{"formula": "Bi2SbAs", "sg": "Pm-3n", "xc": "ML-r2SCAN+rVV10, quasi-harmonic to first order", "αV/3 at room temperature (r2SCAN) [×10⁻⁶ K⁻¹]": 14.3}
{"formula": "Ga₃Re₂Ge", "sg": "P4mm, #99", "xc": "ML-r2SCAN, quasi-harmonic to first order", "αV/3 at room temperature (r2SCAN) [×10⁻⁶ K⁻¹]": 8.7}
{"formula": "ordered PtSi₀.₈Ge₀.₂", "sg": "P4/mmm, #123", "xc": "ML-r2SCAN, quasi-harmonic to first order", "αV/3 at room temperature (r2SCAN) [×10⁻⁶ K⁻¹]": 10.0}
{"formula": "AgCu₈SrF₂₄", "sg": "Imma, #74", "xc": "ML-r2SCAN, quasi-harmonic to first order", "αV/3 at room temperature (r2SCAN) [×10⁻⁶ K⁻¹]": 16.4}
{"formula": "lutetium orthoborate", "sg": "R3̄c, #167", "xc": "ML-r2SCAN, quasi-harmonic to first order", "αV/3 at room temperature (r2SCAN) [×10⁻⁶ K⁻¹]": 3.1}
{"formula": "MgLuCaLiSiS₆", "sg": "C2/c, #15", "xc": "ML-r2SCAN+rVV10", "orientation-averaged linear expansion coefficient α(300 K) [×10⁻⁶ K⁻¹]": 14.6}
{"formula": "AlMnV₈", "sg": "P4/m, #83", "xc": "ML-r2SCAN", "orientation-averaged linear expansion coefficient α(300 K) [×10⁻⁶ K⁻¹]": 8.9}
{"formula": "SiN2O7", "sg": "Pc", "xc": "ML-r2SCAN", "orientation-averaged linear expansion coefficient α(300 K) [×10⁻⁶ K⁻¹]": 22.6}